Surrogate-model predictions

According to ML-estimated r2SCAN+rVV10, ScNiSb(110)/BaSnO₃(100) has a work of separation of 2.38 J/m².
At the ML-estimated r2SCAN+rVV10 level, Ba₃SnO(100)/BaF₂(111) (remark: this method failed a lab check: work of separation) shows a work of separation of 0.64 J/m².
According to ML-estimated r2SCAN+rVV10, NdZn(111)/RuO₂(110) has a work of separation of 4.06 J/m².
At the ML-estimated r2SCAN+rVV10 level, I41/amd YSi2(001) on Fm-3m SrS(100) (remark: this method failed a lab check: work of separation) shows a work of separation of 0.57 J/m².
At the ML-estimated r2SCAN+rVV10 level, PtS(101)/Sc₄C₃(110) shows a work of separation of 2.84 J/m².
According to ML-estimated r2SCAN+rVV10, DyH₂(111)/AlNbO₄(201̄) (remark: this method failed a lab check: work of separation) has a work of separation of 1.08 J/m².
At the ML-estimated r2SCAN+rVV10 level, Mo₃Si(111)/Os(0001) shows a work of separation of 5.28 J/m².
According to ML-estimated r2SCAN+rVV10, Fm-3m K2Pt(111) on Imm2 SrSi6N8(010) has a work of separation of 0.62 J/m².
At the ML-estimated r2SCAN+rVV10 level, P-3m1 Sc2C(01-11) on P63mc PbI2(0001) (remark: this method failed a lab check: work of separation) shows a work of separation of 1 J/m².
At the ML-estimated r2SCAN+rVV10 level, P63/mmc Hf2S(0001) on Pm-3m SrHg(110) shows a work of separation of 2.09 J/m².
According to ML-estimated r2SCAN+rVV10, the Ba(110)–rhombohedral oxyfluoride-structured YOF(0001) interface (remark: this method failed a lab check: a work of adhesion's change between two substrates) has a work of separation of 0.53 J/m².
At the ML-estimated r2SCAN+rVV10 level, C2/m Ga2O3(100) on I4/mmm Tb2O2Te(103) shows a work of separation of 0.97 J/m².
At the ML-estimated r2SCAN+rVV10 level, R-3m RbErS2(0001) on R-3m KPrTe2(0001) shows a work of separation of 0.8 J/m².
At the ML-estimated r2SCAN+rVV10 level, Ba₄Sb₂O(001)/Ca₃Ti₂O₇(100) shows a work of separation of 0.72 J/m².
According to ML-estimated r2SCAN+rVV10, TiRu(111)/ZnGa₂O₄(111) (remark: this method failed a lab check: work of separation) has a work of separation of 3.54 J/m².
According to ML-estimated r2SCAN+rVV10, YNi₂(111)/CdF₂(111) (remark: this method failed a lab check: work of separation) has a work of separation of 2.22 J/m².
According to ML-estimated r2SCAN+rVV10, Ti₃Se₄(101̄0)/Nb₅Te₄(100) has a work of separation of 1.23 J/m².
At the ML-estimated r2SCAN+rVV10 level, PdSb₂(110)/Al(100) shows a work of separation of 1.94 J/m².
According to ML-estimated r2SCAN+rVV10, Cmcm TiSi2(001) on I41/amd YSi2(001) has a work of separation of 2.09 J/m².
According to ML-estimated r2SCAN+rVV10, Ta₄N₅(001)/CoSi(100) has a work of separation of 2.32 J/m².
At the ML-estimated r2SCAN+rVV10 level, the Ir(111)–C40-structured VSi₂(112̄1) interface (remark: this method has passed no lab check, and failed one on pairs that react) shows a work of separation of 4.86 J/m².
At the ML-estimated r2SCAN+rVV10 level, PtGeSe(100)/Mg₃NF₃(100) shows a work of separation of 1.06 J/m².
At the ML-estimated r2SCAN+rVV10 level, CoSi₂(111)/NaCl(100) (remark: this method failed a lab check: work of separation) shows a work of separation of 0.35 J/m².
According to ML-estimated r2SCAN+rVV10, Ir₂Si(001)/CaPtF₆(011̄2) (remark: this method failed a lab check: work of separation) has a work of separation of 0.87 J/m².
According to ML-estimated r2SCAN+rVV10, Y₅Si₃(101̄0)/VH₂(111) has a work of separation of 2.19 J/m².
According to ML-estimated r2SCAN+rVV10, Ag₂SeO₄(011)/orthorhombic BaTiO₃(010) has a work of separation of 1.32 J/m².
At the ML-estimated r2SCAN+rVV10 level, ZrTe₂(0001)/TiSe(101̄0) shows a work of separation of 0.34 J/m².
According to ML-estimated r2SCAN+rVV10, PdCu₃(100)/Pd₃S(001) has a work of separation of 3.09 J/m².
At the ML-estimated r2SCAN+rVV10 level, Pmn21 WTe2(001) on F-43m CdSe(100) (remark: this method failed a lab check: work of separation) shows a work of separation of 0.34 J/m².
According to ML-estimated r2SCAN+rVV10, YRh₂(100)/bcc W(111) has a work of separation of 4.63 J/m².
At the ML-estimated r2SCAN+rVV10 level, Re(0001)/SrPd₂(111) shows a work of separation of 2.64 J/m².
At the ML-estimated r2SCAN+rVV10 level, PdCoO₂(011̄5)/CuRhO₂(101̄4) (remark: this method failed a lab check: work of separation) shows a work of separation of 2.02 J/m².